Machine-learning estimates for real and hypothetical materials:

1. MgZn<sub>4</sub>Sn<sub>5</sub>AsP<sub>7</sub> (space group No. 15): ML-r2SCAN electronic permittivity by r2SCAN 13.7
2. Cd<sub>7</sub>HgMo<sub>4</sub>Se<sub>16</sub> (space group No. 121): ML-HSE06 electronic permittivity 7.35
3. La18Se2SO36 (space group R-3): ML-HSE06 electronic permittivity 3.93
4. RbCaTiP<sub>3</sub>O<sub>11</sub> (space group No. 224): ML-HSE06 electronic permittivity 2.84
5. La<sub>3</sub>ONS<sub>2</sub> (space group No. 12): ML-r2SCAN electronic permittivity 5.58
6. LiMg<sub>2</sub>Al<sub>9</sub>Se<sub>8</sub>S<sub>8</sub> (space group No. 99): ML-HSE06 electronic permittivity 4.28
7. MgZn<sub>3</sub>O<sub>4</sub> (space group No. 215): ML-r2SCAN electronic permittivity 3.80
8. cubic Dy<sub>2</sub>O<sub>3</sub>: ML-HSE06 electronic permittivity 3.57
9. ZnZrN<sub>2</sub> (space group No. 156): ML-HSE06 electronic permittivity 7.15
10. RbKTeO<sub>3</sub> (space group No. 147): ML-r2SCAN electronic permittivity 2.71
11. BaGdCuSe<sub>3</sub> (space group No. 63): ML-HSE06 electronic permittivity 6.40
12. LaPO<sub>4</sub> (space group No. 63): ML-r2SCAN electronic permittivity by r2SCAN 3.14